Machine-learning estimates, not calculations

Crystal & Theory & Remark & Ideal work of separation [J m⁻²] \\
\hline
body-centered cubic V(100) deposited on defect chalcopyrite ZnIn2Te4(100) & ML-r2SCAN+rVV10 & this method failed a lab check: work of separation & 1.95 \\
Im-3m Fe(111) on R-3m RbHoO2(0001) & ML-r2SCAN+rVV10 & this method failed a lab check: work of separation & 0.34 \\
hexagonal TiB2(10-11) deposited on cubic AcH2(110) & ML-r2SCAN+rVV10 & - & 1.64 \\
Im-3m Mo(110) on Pa-3 PdAs2(110) & ML-r2SCAN+rVV10 & - & 3.44 \\
3C-Ag(110) deposited on FeSi-type PdGa(110) & ML-r2SCAN+rVV10 & - & 2.57 \\
Ce(001)/NbB(010) & ML-r2SCAN+rVV10 & this method has passed no lab check, and failed one on pairs that react & 3.52 \\
HfO2(010) [Pbca] deposited on rhombohedral BaSnF6(10-10) & ML-r2SCAN+rVV10 & - & 1.55 \\
L12 PaIr3(100) deposited on trigonal La2O3(0001) & ML-r2SCAN+rVV10 & this method failed a lab check: work of separation & 1.76 \\
orthorhombic Ni2Si(101) deposited on hexagonal SrCuAs(11-20) & ML-r2SCAN+rVV10 & this method failed a lab check: work of separation & 2.01 \\
Fm-3m Ac(100) on I-4 Zr3Te(100) & ML-r2SCAN+rVV10 & - & 2.16 \\
Nowotny–Juza LiZnN(100) deposited on hexagonal CdS(11-20) & ML-r2SCAN+rVV10 & - & 0.67 \\
cubic ZrRu(110) deposited on monoclinic Sc2Si2O7(010) & ML-r2SCAN+rVV10 & this method failed a lab check: work of separation & 1.88 \\
P6/mmm YCu5(10-10) on Pnma SrCaGe(001) & ML-r2SCAN+rVV10 & this method failed a lab check: work of separation & 1.7 \\
P63/mmc NiSb(0001) on Fd-3m C(111) & ML-r2SCAN+rVV10 & this method failed a lab check: work of separation & 4.21 \\
cubic TiC(100) deposited on tetragonal Sn(110) & ML-r2SCAN+rVV10 & - & 1.47 \\
cubic PbTiO3(100) deposited on cubic KCl(100) & ML-r2SCAN+rVV10 & - & 0.41 \\
Fm-3m Au(111) on Fm-3m K2SiF6(110) & ML-r2SCAN+rVV10 & this method failed a lab check: work of separation & 0.31 \\
tetragonal CdZnTe2(001) [zincblende (100)] deposited on tetragonal CaO2(001) & ML-r2SCAN+rVV10 & - & 0.38 \\
Sn(100)/Sn-terminated SrSnO3(010) & ML-r2SCAN+rVV10 & this method failed a lab check: a work of adhesion's change between two substrates & 1.09 \\
β-DyH2(110) deposited on tetragonal Zr2Ni(110) & ML-r2SCAN+rVV10 & - & 2.2 \\
P4mm PbTiO3(100) on Cmc21 Sr2Nb2O7(010) & ML-r2SCAN+rVV10 & - & 1.31 \\
CsCl-type VTc(100) deposited on orthorhombic Ag3PS4(100) & ML-r2SCAN+rVV10 & this method failed a lab check: work of separation & 3.45 \\
bct In(110) deposited on L12 ScRh3(111) & ML-r2SCAN+rVV10 & - & 2.87 \\
Mg(0001)/Sr-terminated SrHfO3(101) & ML-r2SCAN+rVV10 & this method failed a lab check: a work of adhesion's change between two substrates & 0.75 \\